Sn6MgS8 (211) surface (Fm-3m, cubic) by ML-RPBE → adsorption energy of CO by RPBE -0.16 eV
Nb2Ru3Ir3 (Pmmm), (113) surface by ML-DFT (r2SCAN) → work function 4.80 eV